Output of a DFT surrogate (not calculations)

compound & space group & case & theory & remark & result \\
\hline
Al2 Ga3 Hf1 La3 O14 & #150 & - & ML-DFT-r2SCAN & - & E$_{f}$ -3.17 eV per atom \\
KTaO3/LaGa0.75Sc0.25O3 on K0.5Ag0.5TaO3(001) & - & - & an ML model of a dielectric-dependent hybrid + SOC & this method failed a lab check & VBM of the first layer relative to the second layer -0.10 eV \\
ZnCrTiSe3S & Pmm2 & - & ML-r²SCAN+rVV10 & - & rigidity modulus 34.0 GPa \\
β-Al1.5In0.5O3/β-Al1.25In0.5Ga0.25O3 on β-Al0.75Ga1.25O3(010) & - & - & an ML model of a dielectric-dependent hybrid + SOC & this method failed a lab check & CBM of the second layer relative to the first layer -0.45 eV \\
Ir12 Sb7 Sc2 & #174 & - & ML-DFT-r2SCAN & - & E$_{f}$ -0.24 eV per atom \\
amorphous Si14La86 & - & - & ML-r²SCAN+rVV10 & a learned potential made the glass & formation energy -0.17 eV per atom \\
Cu1 Ga2 In4 La1 & #123 & - & ML-DFT-r2SCAN & - & E$_{f}$ -0.33 eV per atom \\
Cs2 H7 Mn1 & #139 & - & ML-DFT-HSE06 & - & predicted band gap 2.58 eV \\
Cd3In2Te6 & R3 & Cd on In's site & ML-r²SCAN+rVV10 with HSE06 band edges & further charges may be stable & (−/0) acceptor level above the valence band 0.11 eV \\
Ag6 Au2 Sb1(011) & #71 & - & ML-DFT-r2SCAN & - & workfunction 4.50 eV \\
a-W$_{25.5}$B$_{8.5}$O$_{19.1}$N$_{46.8}$ & - & - & ML-r²SCAN with HSE06's shift & a learned potential made the glass; this method failed a lab check & predicted E$_{g}$ (Tauc) 2.79 eV \\
Ba2 O6 Sr1 W1 & #148 & barium-site potassium (K$_{\mathrm{Ba}}$) & ML-DD-RSH-CAM & further charges may be stable & (−/0) acceptor level above the valence band 1.98 eV \\
Ni$_{2}$Ga$_{3}$ on a Ge(001) substrate & - & - & ML-r²SCAN with HSE06 band edges & this method failed a lab check & barrier height Φ$_{Bn}$ 0.57 eV \\
As1 Ca1 F6 Sm1 & #149 & - & ML-DFT-r2SCAN & - & m$_{h}$ 3.6 m_e \\
amorphous germanium-tellurium-selenium (27 at.% Ge, 48 at.% Te and 25 at.% Se) & - & - & ML-r²SCAN with HSE06's shift & a learned potential made the glass; this method failed a lab check & predicted E$_{g}$ (Tauc) 0.81 eV \\
Co9 Nd1 Ti2(0001) & #166 & - & ML-DFT-r2SCAN & - & specific surface energy 1.99 J/m^2 \\